At the ML-r²SCAN level, RhBa on amorphous ZrO2 (remark: a learned potential made the glass; this method failed a lab check) shows an effective work function of the metal on the dielectric of 3.56 eV. According to ML-r²SCAN, the Hf2Ti4Al3Pd (1-11) surface in P1 has a surface energy per unit area of 1.96 J/m2. According to ML-r²SCAN, Cs3PaU2O9 in P-3m1 has an electron effective mass m* of 7.0 m₀. According to ML-r²SCAN, NiZrTiO5 in P2_12_12_1 (at 300 kelvin) has an isotopically pure lattice thermal conductivity of 4.2 W m⁻¹ K⁻¹. According to ML-GGA-PBEsol, Mg2Ni in Cmcm has a resistivity ρ at 300 K of 9.5 uOhm cm. At the ML-r²SCAN on a learned potential's paths level, Nb vacancy hopping in NbReO6 in P2_1/m (ion charge: 1, path: the easiest) shows an E_mig of 2.41 eV. According to ML-GW (G0W0 from r²SCAN), arsenic pentoxide in C2/c has an estimated Eg of 4.14 eV. According to ML-r²SCAN, CeSi3O8 in P-1 has an estimated Eg of 2.06 eV. According to ML-r²SCAN, quasi-harmonic to first order, YTa10Si14Ni4 in P1 has a r²SCAN orientation-averaged coefficient of linear thermal expansion at 300 K of 7.1 ppm/°C. At the ML-r²SCAN+rVV10 level, Pnma SrCO3(001) on Pna21 CdP2(100) (remark: this method failed a lab check) shows a work of separation of 0.56 J/m2. At the ML-r²SCAN level, a dilute Si solute in Mn in I-43m shows a solution energy referenced to the solute's elemental chemical potential of -0.95 eV. At the ML-r²SCAN+rVV10 level, non-crystalline (TiO2)0.69(ZrO2)0.254(B2O3)0.015(SiO2)0.041 (remark: a learned potential made the glass) shows a formation energy of -3.35 eV/atom.